# Neural-network predictions for materials that may not exist (not simulated directly)

Calculations on the (10-1) surface of Cs7Sr2H11 (space group C2/m) with ML-r²SCAN+rVV10 yield an IP of 3.6 eV. Calculations on Ca2Zn3Fe6B4O20 (space group Fd-3m, No. 227) with ML-DFT-r2SCAN yield an effective mass of electrons of 6 m₀. Calculations on gallium nitride covered by a-Sn0.9Si0.1O1.71N0.19 with ML-r²SCAN with hybrid band edges (remark: a learned potential made the glass; this method failed a lab check) yield a conduction-edge offset (Sn0.9Si0.1O1.71N0.19 minus GaN) of -0.8 eV. With ML-r²SCAN+rVV10, we obtain for a-Ga0.31As0.23Se0.46 (remark: a learned potential made the glass) a modulus of elasticity of 35 GPa. With ML-r²SCAN+rVV10, we obtain for Ba2CrNbO6(1 0 0) (space group Fm-3m, No. 225) (from the bulk band edges) an IP of 3.8 eV. With an ML model of a learned potential, we obtain for a-Al0.46Nb0.27Si0.27O1.905 a ρ_mass of 3.2 g/cm3. Calculations on BiGa4Te3(1 0 1) (space group I4/mmm, No. 139) with ML-r²SCAN+rVV10 yield a work function φ of 4.5 eV. With an ML model of the study of adsorption in HSE06 (starting from r²SCAN's structures), we obtain for the (21-30) surface of NaNb12C8Se8 (space group P3m1) a ΔE_O* (HSE06) of -0.2 eV. With ML-DFT-r2SCAN, we obtain for a-Si0.42Mg0.36Al0.15Ti0.07O1.565 (remark: a learned potential made the glass) an estimated band gap including tail states of 3.4 eV. With ML-DFT-r2SCAN, we obtain for Ca8Cd7As6Te6 (space group Cm, No. 8) an E_form of -1.1 eV/atom. With ML-r²SCAN with HSE06 band edges, we obtain for the 6H-SiC (000-1)–palladium diarsenide interface (remark: this method failed a lab check) an Ec − EF at the interface of 1.3 eV. With ML-DFT-r2SCAN, we obtain for EuPdAuGa2 (space group P4/nmm) an estimated bandgap of 0.0 eV. With ML-r²SCAN+rVV10, we obtain for the (0001) surface of K3Y3USe8 (space group R-3m) an IP of 1.6 eV. With ML-DFT-r2SCAN, we obtain for Os3Ta on a-Al2O3 (remark: a learned potential made the glass; this method failed a lab check) a Φm,eff of 4.3 eV. With ML-HSE06 on a learned potential's paths, we obtain for vacancy-mediated oxygen self-diffusion in Li2CaNb2Si2O11 (space group P-1, No. 2) (ion charge: -2, path: the easiest) a migration energy barrier of 0.8 eV. Calculations on MoV on a-SiO2 with ML-DFT-r2SCAN (remark: a learned potential made the glass) yield a work of adhesion Wad for rigid separation of 2.0 J/m^2. Calculations on ZnLaO(ScO3) (space group Pnma) with ML-DFT-r2SCAN yield an optical permittivity ε_opt of 4.2. Calculations on BaV6O16 (space group Amm2) with ML-DFT-HSE06 yield an optical permittivity ε_opt of 4.3. Calculations on C20H15GaO3S (space group P21, No. 4) with ML-r²SCAN+rVV10 yield an estimated bandgap of 2.8 eV. Calculations on SrPdSn11 (space group C2/m) with ML-DFT-r2SCAN yield a Drude plasma energy ħΩ_p of 4.5 eV. Calculations on Ba18Mg16Au5 (space group P-62c, No. 190) with ML-DFT-r2SCAN yield an incompressibility of 19 GPa. With ML-DFT-PBEsol, we obtain for Ca10Zr5SnGe11(0001) (space group P-3m1, No. 164) an E_surf of 0.7 J/m^2. Calculations on a chlorine-on-oxygen substitution in C8H12Te2O4 (space group P21/c, No. 14) with ML-r²SCAN+rVV10 with HSE06 band edges (remark: further charges may be stable) yield a (+/0) thermodynamic transition level above the valence band edge of 1.6 eV. Calculations on Li2Sr2AsP (space group P-6m2) with ML-DFT-r2SCAN yield a shear modulus G of 35 GPa.